## Y$_{2}$MnNi$_{3}$Ga$_{4}$ in P$\bar{4}$m2
ML-r2SCAN results
unscreened plasma frequency: 3.45 eV

## ScMnPt$_{6}$ in P4/mmm
ML-r2SCAN results
unscreened plasma frequency: 4.92 eV

## Ac7Hg2Te14Se in I4
ML-r²SCAN+rVV10 results
unscreened plasma frequency: 3.54 eV

## Na$_{2}$Zn$_{17}$ in R$\bar{3}$m
ML-r2SCAN results
unscreened plasma frequency: 5.03 eV

## Ir$_{3}$Fe$_{8}$Ni in R3m
ML-r2SCAN results
unscreened plasma frequency: 3.75 eV

## Rb$_{5}$Zn$_{2}$Te$_{5}$ in C2/m
ML-r²SCAN+rVV10, from the Fermi surface results
⟨ω$_{p}$⟩: 1.23 eV

## CaNdCo$_{4}$Pd$_{6}$ in R3m
ML-r2SCAN results
unscreened plasma frequency: 3.23 eV

## VSnPt$_{2}$ in P4/mmm
ML-r2SCAN results
unscreened plasma frequency: 3.73 eV

## TmCrSTe$_{2}$ in C2/m
ML-r2SCAN results
unscreened plasma frequency: 0.98 eV

## Re12SiGa5 in Immm
ML-r2SCAN results
unscreened plasma frequency: 3.10 eV

## MnCdCo$_{2}$Te$_{4}$ in R$\bar{3}$m
ML-r²SCAN+rVV10 results
unscreened plasma frequency: 2.03 eV

## C2TcN4 in Pbam
ML-r2SCAN results
unscreened plasma frequency: 2.12 eV

## Ti2Ta2C3 in C2/m
ML-r2SCAN results
unscreened plasma frequency: 3.68 eV

## La$_{2}$AuPdCu in P2$_{1}$/m
ML-r2SCAN results
unscreened plasma frequency: 2.89 eV

## Y2PdCuAs2O2 in P-4m2
ML-r2SCAN results
unscreened plasma frequency: 3.69 eV

## YRhIrGe2 in I-4m2
ML-r2SCAN results
unscreened plasma frequency: 4.31 eV

## Sr$_{3}$La$_{2}$AlPd$_{8}$Pt$_{4}$ in F$\bar{4}$3m
ML-r2SCAN results
unscreened plasma frequency: 2.71 eV

## Zr$_{7}$N$_{8}$ in P$\bar{1}$
ML-r2SCAN results
unscreened plasma frequency: 4.45 eV

## Ti$_{6}$Pt$_{5}$Ni in P$\bar{1}$
ML-r2SCAN results
unscreened plasma frequency: 3.09 eV

## YbNi$_{2}$ in Fd$\bar{3}$m
ML-r2SCAN results
unscreened plasma frequency: 2.83 eV

## Er2InSi in Pmc21
ML-r2SCAN results
unscreened plasma frequency: 3.22 eV

## Y$_{2}$RhAg in R$\bar{3}$m
ML-r2SCAN results
unscreened plasma frequency: 4.97 eV

## Ca$_{12}$Mg$_{6}$ZnCu in P2$_{1}$/m
ML-r2SCAN results
unscreened plasma frequency: 2.64 eV

## InPt$_{6}$Cu in P4/mmm
ML-r2SCAN results
unscreened plasma frequency: 5.65 eV

## VSe$_{2}$Pd in Ama2
ML-r2SCAN results
unscreened plasma frequency: 1.51 eV

## Zr$_{3}$Ag$_{4}$ in I4/mmm
ML-r2SCAN results
unscreened plasma frequency: 3.45 eV

## CuAu$_{2}$ in C2/m
ML-r2SCAN results
unscreened plasma frequency: 7.86 eV

## BaMg$_{10}$Zn$_{2}$ in Fmmm
ML-r2SCAN results
unscreened plasma frequency: 4.33 eV

## Hf$_{2}$Zn$_{3}$SnAs$_{6}$Pd$_{19}$ in I4/mmm
ML-r2SCAN results
unscreened plasma frequency: 3.20 eV

## scandium antimonide in Pm$\bar{3}$m
ML-r²SCAN+rVV10 results
unscreened plasma frequency: 4.40 eV

## Ni$_{8}$PtIn$_{2}$ in I4/mmm
ML-r2SCAN results
unscreened plasma frequency: 4.08 eV

## Ti4CrC4 in I4/m
ML-r2SCAN results
r2SCAN plasma frequency: 2.87 eV